## Hf10Sb3PCS3 (P4/mmm)
ML-PBEsol results
ρ(300 K): 54 μΩ cm

## rhombohedral AsTi6N4 (R-3m)
ML-r2SCAN results
ρ(300 K): 63 μΩ cm